Estimated by a model fitted to DFT

Formula & Method & Work of separation (WoS) [J/m2] \\
\hline
film of Pnma titanium monosilicide (210) on I4$_{1}$/amd dimolybdenum nitride (101) & surrogate r2SCAN+rVV10 & 3.88 \\